Estimates for ideal, clean interfaces

compound	method	remark	work of separation [J/m²]
interface between sodium (110) and C54-type titanium disilicide (010)	ML-r2SCAN+rVV10	this method has passed no lab check, and failed one on pairs that react	1.19
R-3c Ti2O3(0001) on Fm-3m KCl(100)	ML-r2SCAN+rVV10	this method failed a lab check: work of separation	0.7